Estimates for ideal, clean interfaces

When the interface between Pt(111) and Hf-ended orthorhombic perovskite-structured SrHfO3(010) is calculated with ML-r2SCAN+rVV10 (remark: this method failed a lab check: a work of adhesion's change between two substrates), the separation work is 1.53 J m-2.

We ran ML-r2SCAN+rVV10 on the interface between CuZn(110) and W5Si3-structured W5Si3(101) (remark: this method has passed no lab check, and failed one on pairs that react) and found that its separation work is 3.13 J m-2.

We ran ML-r2SCAN+rVV10 on Ba2BiSbO6(01-12) on top of BaZrO3(100) and found that its ideal work of separation (W_sep) is 1.64 J m-2.

When LaN(100) on top of SeO2(100) is calculated with ML-r2SCAN+rVV10, the ideal work of separation (W_sep) is 0.96 J m-2.

We ran ML-r2SCAN+rVV10 on Y2C(10-14) on top of InN(10-10) (remark: this method failed a lab check: work of separation) and found that its ideal work of separation (W_sep) is 2.42 J m-2.

When the interface between K(110) and scheelite-structured HfGeO4(001) is calculated with ML-r2SCAN+rVV10 (remark: this method failed a lab check: a work of adhesion's change between two substrates), the separation work is 0.73 J m-2.

We ran ML-r2SCAN+rVV10 on Co2MnGa(100) on top of Cu2CdSnTe4(001) (remark: this method failed a lab check: work of separation) and found that its ideal work of separation (W_sep) is 2.07 J m-2.

We ran ML-r2SCAN+rVV10 on Y2C3(100) on top of BaMoO4(001) (remark: this method failed a lab check: work of separation) and found that its ideal work of separation (W_sep) is 1.47 J m-2.

We ran ML-r2SCAN+rVV10 on cubic C(100) on top of SrSi6N8(010) and found that its ideal work of separation (W_sep) is 3.78 J m-2.

We ran ML-r2SCAN+rVV10 on Fm-3m Cu(110) on Fd-3m Bi2Ru2O7(100) and found that its ideal work of separation (W_sep) is 1.99 J m-2.

When CoSi(110) on top of Ta2Ni(110) is calculated with ML-r2SCAN+rVV10, the ideal work of separation (W_sep) is 4.89 J m-2.

We ran ML-r2SCAN+rVV10 on K3OI(100) on top of Ca3Ti2O7(100) and found that its ideal work of separation (W_sep) is 1.13 J m-2.

We ran ML-r2SCAN+rVV10 on BaMoO3(111) on top of ScAl3(111) and found that its ideal work of separation (W_sep) is 3.23 J m-2.

We ran ML-r2SCAN+rVV10 on Pd(100) on top of Ta2AlC(0001) and found that its ideal work of separation (W_sep) is 5.92 J m-2.

We ran ML-r2SCAN+rVV10 on Ca(111) on top of Nb4N5(001) and found that its ideal work of separation (W_sep) is 1.89 J m-2.

We ran ML-r2SCAN+rVV10 on TiAl(101) on top of monoclinic HfZrO4(102) [ferroelectric hafnia (210)] (remark: this method failed a lab check: work of separation) and found that its ideal work of separation (W_sep) is 2 J m-2.

We ran ML-r2SCAN+rVV10 on F-43m GaAs(100) on Fm-3m CaSe(100) and found that its ideal work of separation (W_sep) is 0.74 J m-2.

When the interface between Mo(110) and X2 oxyorthosilicate-structured Y2SiO5(−111) is calculated with ML-r2SCAN+rVV10 (remark: this method failed a lab check: a work of adhesion's change between two substrates), the separation work is 1.37 J m-2.

We ran ML-r2SCAN+rVV10 on SrSn(111) on top of MnIr(112) and found that its ideal work of separation (W_sep) is 2.48 J m-2.

We ran ML-r2SCAN+rVV10 on NiSi(111) on top of Hf(10-10) and found that its ideal work of separation (W_sep) is 4.3 J m-2.

When Zr5Ge3(10-10) on top of ZrB2(10-11) is calculated with ML-r2SCAN+rVV10, the ideal work of separation (W_sep) is 3.92 J m-2.

When Ir(110) on top of CaPdF6(01-12) is calculated with ML-r2SCAN+rVV10 (remark: this method failed a lab check: work of separation), the ideal work of separation (W_sep) is 2.29 J m-2.

We ran ML-r2SCAN+rVV10 on P6/mmm YSi2(10-10) on P4/nmm HfSiS(001) and found that its ideal work of separation (W_sep) is 0.43 J m-2.

When the interface between Ca(001) and orthorhombic perovskite-structured LaScO3(100) is calculated with ML-r2SCAN+rVV10 (remark: this method failed a lab check: a work of adhesion's change between two substrates), the separation work is 1.06 J m-2.